Estimates only: a machine-learned model predicted what each named method would give, and no value below is a calculation or measurement. Some random noise has been added.

In the surrogate r²SCAN description of Ru(0001)/B-type pentoxide-structured Nb2O5(111) with an amount of P equivalent to 1/4 ML between film and substrate (remark: not checked against measurements), the relaxed separation work is 0.2 J/m2.
For a single C interstitial at the junction of PtIn2 and Si(111) (remark: an idealized interface), we find the surrogate r²SCAN interfacial segregation energy to be about -1.9 eV.
Turning to a cluster of three Ge and one Te substituted next to a vacancy in diamond cubic Si (Fd-3m), the surrogate HSE full dissociation energy (cost of separating the cluster into a vacancy and individual dopants, all neutral) amounts to 4.10 eV.
Within the surrogate r2SCAN+rVV10 approximation, the relaxed film-substrate work of separation for Re(0001) on X1 oxyorthosilicate-structured La2SiO5(-101) with an amount of Cl equivalent to 3/4 ML between them (remark: this method failed a lab check: a work of adhesion's change between two substrates) takes the value 0.4 J/m2.
The surrogate r²SCAN data give the work of separation after relaxation for the Cu(111)-on-ZrO2-ended cubic perovskite-structured BaZrO3(001) interface carrying an amount of Zr equivalent to 0.55 ML (remark: not checked against measurements) as about 2.09 J/m2.
Using surrogate HSE, we find that the Eb for neutral defects (energy released on pairing) for a complex of substitutional Ba and substitutional Nb in Si is 3.5 eV.
For a single Li interstitial placed at the Re-on-Si(111) interface (remark: an idealized interface), surrogate r²SCAN gives the dopant segregation energy (positive if the dopant prefers the semiconductor interior to every interface site) as 0.16 eV.
The relaxed work of separation (impurity left on the energetically preferred surface) that surrogate r²SCAN assigns to the CuZn(110)/rock salt-structured ZrN(001) boundary decorated with H at an areal density of 9.5 nm^-2 (remark: not checked against measurements) is about 1.05 J/m2.
Result for interstitial Zn at the interface between Hf (hcp) and Si(110) (remark: an idealized interface), surrogate r²SCAN level, interfacial segregation energy: -2.09 eV.
Our surrogate HSE estimate of the cluster binding energy (isolated neutral vacancy and dopants minus the neutral cluster) for a vacancy whose nearest neighbours include three Sb and one Te in diamond cubic Si is 7.5 eV.
Note on Hf(0001) on HfO2(111) (baddeleyite type) with a sheet density of 8.9e14 Cl atoms per cm² where the two meet (remark: not checked against measurements): relaxed film-substrate work of separation with surrogate r²SCAN is 0.08 J/m2.
We consider the Se_Si substitutional defect at the junction of Ta0.7Ga0.3O2.2 and Si(001) (remark: an idealized interface; a learned potential made the glass), for which the surrogate r²SCAN segregation energy per atom (most stable interface position minus a position inside the semiconductor) is about -1.16 eV.
Question: For the O-Hf pair (O<sub>Si</sub>–Hf<sub>Ge</sub>) in zinc-blende GeSi (an ordered alloy), what is the binding energy of the complex (isolated defects minus complex) for neutral pair from neutral constituents in surrogate HSE? Answer: 3.6 eV.
The short answer is that the surrogate r²SCAN work of separation (relaxed, with the impurity staying on whichever surface gives the lower energy) for the Ir(111)-on-rock salt-structured TiN(110) interface carrying 10.3 Cl atoms per square nanometre (remark: not checked against measurements) is 0.5 J/m2.
